## I4/mmm In(110) on R-3m NaInSe2(11-20)
ML-r²SCAN+rVV10 with HSE06 band edges results
remark: this method failed a lab check
electron injection barrier: 0.13 eV

## I41md TaAs(001) on P21/c Ba2TiO4(001), fit 2
ML-r²SCAN+rVV10 with HSE06 band edges results
remark: this method failed a lab check
electron injection barrier: 1.82 eV

## PdTe(10-10)/BaHCl(001) interface
ML-r²SCAN+rVV10 with HSE06 band edges results
remark: this method failed a lab check
electron injection barrier: 3.01 eV

## Ti2GaC(0001)/InGa3N4(010) [wurtzite (11-20)] interface
ML-r²SCAN+rVV10 with HSE06 band edges results
remark: this method failed a lab check
electron injection barrier: 0.05 eV

## TaGe2(10-11)/CaGeN2(001) interface
ML-r²SCAN+rVV10 with HSE06 band edges results
remark: this method failed a lab check
electron injection barrier: 2.22 eV

## Co2FeSi(100)/GaAs(100) interface
ML-r²SCAN+rVV10 with HSE06 band edges results
remark: this method failed a lab check
electron injection barrier: 0.97 eV

## TaO2(100)/GaPO4(01-12) interface, fit 2
ML-r²SCAN+rVV10 with HSE06 band edges results
remark: this method failed a lab check
electron injection barrier: 1.79 eV

## P63/m Ti3Se4(11-20) on Pnnm RuAs2(001)
ML-r²SCAN+rVV10 with HSE06 band edges results
remark: this method failed a lab check
electron injection barrier: 0.55 eV

## Pm-3m YPd3(110) on C2/m Al2O3(100)
ML-r²SCAN+rVV10 with HSE06 band edges results
remark: this method failed a lab check
electron injection barrier: 2.13 eV

## Ta5Ge3(110)/LaScO3(100) interface
ML-r²SCAN+rVV10 with HSE06 band edges results
remark: this method failed a lab check
electron injection barrier: 1.75 eV

## I4/mcm TiSb2(112) on F-43m ZnTe(100)
ML-r²SCAN+rVV10 with HSE06 band edges results
remark: this method failed a lab check
electron injection barrier: 1.46 eV

## Sc2C(0001)/NaI(100) interface, fit 2
ML-r²SCAN+rVV10 with HSE06 band edges results
remark: this method failed a lab check
electron injection barrier: 0.35 eV

## W5Si3(101)/Cu2MgGeTe4(110) [I-42m] interface
ML-r²SCAN+rVV10 with HSE06 band edges results
remark: this method failed a lab check
electron injection barrier: 0.34 eV

## Pd(111)/BiCuS2(001) interface
ML-r²SCAN+rVV10 with HSE06 band edges results
remark: this method failed a lab check
electron injection barrier: 0.17 eV

## Fe(100)/rhombohedral MoS2(0001) interface
ML-r²SCAN+rVV10 with HSE06 band edges results
remark: this method failed a lab check
electron injection barrier: 0.60 eV

## Pt2Si(112)/AlInAs2(100) [zincblende (110)] interface
ML-r²SCAN+rVV10 with HSE06 band edges results
remark: this method failed a lab check
electron injection barrier: 0.55 eV

## VB2(10-11)/SrF2(110) interface, fit 4
ML-r²SCAN+rVV10 with HSE06 band edges results
remark: this method failed a lab check
electron injection barrier: 3.48 eV

## NbIr3(100)/Si2N2O(100) interface
ML-r²SCAN+rVV10 with HSE06 band edges results
remark: this method failed a lab check
electron injection barrier: 4.08 eV

## Pm-3m TbHg(110) on Pnma Zr3N4(100)
ML-r²SCAN+rVV10 with HSE06 band edges results
remark: this method failed a lab check; 4f levels left out
electron injection barrier: 0.09 eV

## Sn(100)/Te2SeO7(110) [Pmn2_1] interface
ML-r²SCAN+rVV10 with HSE06 band edges results
remark: this method failed a lab check
electron injection barrier: 1.69 eV

## P42/mnm TaO2(100) on P63/mmc Li3P(10-10), fit 4
ML-r²SCAN+rVV10 with HSE06 band edges results
remark: this method failed a lab check
electron injection barrier: 0.24 eV

## Ag2F(01-11)/ZnGeP2(101) interface
ML-r²SCAN+rVV10 with HSE06 band edges results
remark: this method failed a lab check
electron injection barrier: 1.29 eV

## TiGa3(001)/Y3Al5O12(100) interface
ML-r²SCAN+rVV10 with HSE06 band edges results
remark: this method failed a lab check
electron injection barrier: 1.86 eV

## Mo2N(001)/BaHCl(001) interface
ML-r²SCAN+rVV10 with HSE06 band edges results
remark: this method failed a lab check
electron injection barrier: 1.10 eV